Machine-learning estimates, not calculations

[estimated HSE06] HfZrO4 [Pc], Be on Zr's site next to Ti on Zr's site, an ordered alloy (remark: shallow levels aren't counted): ε(-2/-3) − E_V = 4.17 eV
[ML-HSE06] monoclinic HfO2, Ta occupying one Hf site as a nearest neighbour of an extra Li atom between lattice sites (remark: shallow levels aren't counted): 0/-1 level, VBM-referenced = 5.58 eV
[estimated HSE06] wurtzite BeO, 1NN complex of one Mo atom in place of a host Be atom with Na at an interstitial site (remark: shallow levels aren't counted): thermodynamic charge transition level (+1/0) from the valence band = 6.88 eV
[ML-predicted HSE06] silicon, single Mn interstitial and the Cu interstitial on neighbouring sites (remark: shallow levels aren't counted): energy of the +2/+1 transition above the valence band top = 0.52 eV
[estimated HSE06] alpha-Al2O3 [R-3c], S atom occupying an O site beside In in place of one Al atom (remark: shallow levels aren't counted): ε(+2/+1) referenced to the valence band edge = 1.67 eV
[ML-estimated HSE06] 4H-SiC [P63mc], substitutional Ag on the C sublattice next to a Cl_C substitution (remark: shallow levels aren't counted): transition level above valence band (-1/-2) = 2.95 eV
[ML-HSE06] cubic diamond (C), nearest-neighbour configuration of an extra Ni atom between lattice sites and substitutional K on the C site (remark: shallow levels aren't counted): -1/-2 level, VBM-referenced = 3.48 eV
[ML-HSE06] wurtzite GaN [P63mc], Fe on Ga's site next to interstitial O (remark: shallow levels aren't counted): transition level above valence band (+1/0) = 0.62 eV
[surrogate HSE06] alpha-quartz SiO2 [P3221], complex of Y in place of one Si atom and a Cu interstitial (remark: shallow levels aren't counted): transition level above valence band (0/-2) = 6.7 eV
[ML-predicted HSE06] β-Ga2O3, Ni_i interstitial beside F on the O site (remark: shallow levels aren't counted): +2/+1 level relative to the VBM = 2.71 eV